README: all listed values are machine-learned estimates of what the stated method would give and should not be cited as calculations or measurements. Some random noise has been added.

For the first-neighbour pair formed by the Ba-on-Si substitution and an extra F atom between lattice sites in silicon, the estimated HSE06 defect binding energy (pair and separate parts all uncharged, positive means bound) is 2.2 eV.
Question: For silicon containing a single Ni interstitial attached to a vacant site bordered by three S in substitutional positions, what is the neutral-interstitial binding energy in estimated HSE06? Answer: 1.6 eV.
This section concerns the Re_Si substitutional defect and the Sc_i defect in adjacent positions in the SiGe, ordered as zinc blende (the real alloy is random) lattice, whose neutral-pair binding energy in estimated HSE06 is 2.1 eV.
For one B atom in an interstitial position and the Li interstitial in adjacent positions in the germanium lattice, estimated HSE06 gives the neutral binding energy (referenced to the two isolated neutral defects, positive if pairing is favoured) as 1.29 eV.
If estimated HSE06 is used for the Sb_Ge substitutional defect and vanadium at a site normally held by Ge in adjacent positions in the Ge lattice, the resulting binding energy (energy released when two neutral defects form a neutral pair) is about 1.2 eV.
For the neutral-state binding energy for Nb on a host lattice site directly beside the B-on-Ge substitution in germanium, the estimated HSE06 value is about 1.5 eV.
The estimated HSE06 number for the interstitial trapping energy of the defect in silicon made by adding Zr at an interstitial site to the vacancy-centred SbV cluster (remark: all defects neutral) is about 3.2 eV.
For the first-neighbour pair formed by the Nb_Ge substitutional defect and the Si monovacancy in SiGe, the estimated HSE06 complex binding energy (sum of the two neutral formation energies minus that of the neutral pair) is 2.9 eV.
The entry for Mn substituting for Ge as a nearest neighbour of a vacancy left by a missing Si atom in SiGe records the estimated HSE06 binding energy (drop in energy from two distant neutral defects to one neutral pair) as 2.0 eV.
With exchange and correlation described by estimated HSE06, the binding energy (drop in energy from two distant neutral defects to one neutral pair) for a defect pair in SiGe, ordered as zinc blende (the real alloy is random) with one W atom in an interstitial position next to one Cu atom in an interstitial position is about 0.4 eV.
Estimated HSE06 binding energy for a defect pair in Ge (Fd-3m) with a single Hf atom replacing Ge next to an interstitial Al atom (remark: all defects neutral): 2.91 eV.
In estimated HSE06, the trap binding energy (last interstitial only, all species neutral, positive if trapped) associated with an interstitial W atom attached to the dopant-decorated vacancy GaV in Ge (Fd-3m) is 2.7 eV.
If estimated HSE06 is used for the nearest-neighbour pair of a single Ga atom replacing Si and Zn on the Si sublattice in SiGe, ordered as zinc blende (the real alloy is random), the resulting pair binding strength (energy by which the neutral pair lies below its separate neutral constituents) is 0.5 eV.
Based on estimated HSE06, the defect-defect binding energy for the first-neighbour pair formed by Ag on the Si sublattice and Br substituting for Si in SiGe (remark: all defects neutral) is estimated at 1.7 eV.
The pairing energy (isolated neutral defects minus neutral pair, positive if bound) that estimated HSE06 assigns to the product of an interstitial Sc atom falling into the V_Ge defect in SiGe, ordered as zinc blende (the real alloy is random) is 2.6 eV.
The estimated HSE06 pair binding energy for an extra Co atom between lattice sites and the S_Ge substitutional defect on neighbouring sites in germanium (remark: all defects neutral) is about 1.2 eV.
